Estimates for ideal, clean interfaces

* body-centered cubic W(110) on top of D019 Ti3Al(10-10): ML-r2SCAN+rVV10 interface separation energy 4.8 J m⁻²
* interface between Na(110) and Sn-terminated SrSnO3(010) (orthorhombic perovskite structure): ML-r2SCAN+rVV10 (remark: this method failed a lab check: a work of adhesion's change between two substrates) work of interfacial separation per unit area 1.8 J m⁻²
* rock-salt NbN(100) on top of hexagonal ScB2(0001): ML-r2SCAN+rVV10 interface separation energy 3.8 J m⁻²
* Pm-3m Po(100) on I4/mcm W5Si3(100): ML-r2SCAN+rVV10 interface separation energy 1.4 J m⁻²
* face-centered cubic Pt(111) on top of AlB2-type ThNi2(10-11): ML-r2SCAN+rVV10 interface separation energy 4.2 J m⁻²
* Im-3m Ra(110) on Cmcm BaPd(010): ML-r2SCAN+rVV10 interface separation energy 0.7 J m⁻²
* tetragonal Fe2B(101) on top of monoclinic Ni3Sn4(100): ML-r2SCAN+rVV10 interface separation energy 3.5 J m⁻²
* tetragonal Zr3Ge(100) on top of cubic YZn(100): ML-r2SCAN+rVV10 interface separation energy 2.9 J m⁻²